Approximate values from a learned model for known or invented materials:

| Crystal | Space group | Method | Remark | Predicted bandgap energy [eV] |
|---|---|---|---|---|
| Be2MgS3 | Cm | ML-HSE06 | - | 4.33 |
| Co3Cr4(PO4)6 | P-1 | ML-HSE06 | - | 4.17 |
| WIrSe2S2 | P-6m2 | ML-HSE06+D3 | - | 0.24 |
| Zr2CO | R-3m | ML-HSE06 | - | 0.00 |
| In2Cu3Te | P21 | ML-HSEsol | - | 0.00 |
| Li4UTa4W3O24 | R-3m | ML-DD-r2SCANH with spin-orbit coupling | - | 4.45 |
| NbFeSnGa | F-43m | ML-HSE06 | - | 0.00 |
| ordered Mg2.5Zn0.5Sb2 | P3m1 | ML-HSE06 | - | 0.45 |
| CdKBr3 | Pnma | ML-DD-r2SCANH with spin-orbit coupling | - | 5.32 |
| Al4Si3O12 | I222 | ML-DD-RSH-CAM with spin-orbit coupling | - | 9.47 |
| C18H15ClN2 | P-1 | ML-HSE06 | - | 3.46 |
| CsZnF5 | P4/n | ML-HSE06 | - | 1.94 |
| Cu6GeO8 | Pnma | ML-HSE06 | - | 3.17 |
| Ca3Sr2Cs14Cl24 | Pm | ML-HSE06 | - | 6.16 |
| Cr3Mg2N5 | P6_3/mmc | ML-HSE06 | - | 0.00 |
| CrRb2I2Cl2 | Cmce | ML-HSE06 | - | 2.44 |
| Pb15AuTe16 | Im-3m | ML-HSEsol | - | 0.00 |
| Au2AgCr2LaF16 | Pm | ML-HSE06 | - | 2.26 |
| NpNdS4 | P4/mmm | ML-HSE06 | 4f levels left out | 0.33 |
| Pr2O5C | Fmm2 | ML-HSE06 | 4f levels left out | 5.68 |
| C6H8Na2O10Se2 | C2/m | ML-HSE06 | - | 3.76 |
| BaSr3N2Cl2 | Cm | ML-GW (G0W0 from r2SCAN) | - | 2.97 |
| Si2GaO4N | P6_3/m | ML-HSE06 | - | 5.71 |
| SnAuCsSe3 | C2/m | ML-HSE06 | - | 2.00 |
| Te5Pt | P2_1/m | ML-HSE06 | - | 0.00 |
| Ru4Pt3O12 | Im-3 | ML-HSE06 | - | 0.00 |
| ScNb2Al3Cd6O22 | P3221 | ML-HSE06 | - | 3.74 |
| Sc2GeSiO2 | P-4m2 | ML-HSE06 | - | 0.04 |
| Na5LiC6O12 | P1 | ML-G0W0 with spin-orbit coupling | - | 7.22 |
| InB6SbSe12 | R3c | ML-HSE06 | - | 2.43 |
| NbBaRbS4 | P2_1/m | ML-HSE06 | - | 3.18 |
| lithium pertechnetate (LiTcO4) | I4_1/a | ML-DD-r2SCANH with spin-orbit coupling | - | 5.55 |